Values estimated by a neural network for possibly hypothetical materials (not simulated directly).

Within ML-r²SCAN+rVV10 with HSE06 band edges, Gd on C's site in C12H8B2I2 (space group C2/m) (in the growth that favours it most) (remark: further charges may be stable) is found to have an E_form (E_F at midgap) of 5.1 eV.

A sodium substitutional on indium in silver zinc indium selenide (AgZn2InSe4) (space group I-42m, no. 121) (growth conditions most conducive to defect formation) was studied in ML-r²SCAN+rVV10 with HSE06 band edges (remark: further charges may be stable), where its E_form (E_F at midgap) equals 1.7 eV.

Within an ML model of the study of a defect (r²SCAN, against HSE06's band edges, with one trapped carrier's self-interaction removed), a magnesium substitutional on lanthanum in lanthanum gallium garnet (space group Ia-3d, no. 230) (remark: further charges may be stable) is found to have a mid-gap defect formation energy in the most favourable chemical-potential limit of 1.7 eV.

A potassium antisite on the bromine site in K7O2I2Br (space group I4/mmm, no. 139) (growth conditions most conducive to defect formation) was studied in ML-r²SCAN with HSE06 band edges (remark: further charges may be stable), where its E_form (E_F at midgap) equals 0.9 eV.

An oxygen vacancy in Cs3Rb2V10Sb5O40 (space group P-3, no. 147) (growth conditions most conducive to defect formation) was studied in ML-r²SCAN with HSE06 band edges (remark: further charges may be stable), where its E_form (E_F at midgap) equals 0.6 eV.

Within ML-r²SCAN+rVV10 with HSE06 band edges, a sulfur vacancy in iridium(IV) sulfide (space group Pbca, no. 61) (growth conditions most conducive to defect formation) (remark: further charges may be stable) is found to have an E_form (E_F at midgap) of 2.1 eV.

Interstitial Na in NaBaP3O9 (space group P212121) (in the growth that favours it most) was studied in ML-r²SCAN with HSE06 band edges (remark: further charges may be stable), where its E_form (E_F at midgap) equals 0.4 eV.

Within ML-r²SCAN with HSE06 band edges, a lanthanum substitutional on barium in barium aluminum oxide (Ba3Al4O9) (space group P-1, no. 2) (growth conditions most conducive to defect formation) (remark: further charges may be stable) is found to have an E_form (E_F at midgap) of -1.2 eV.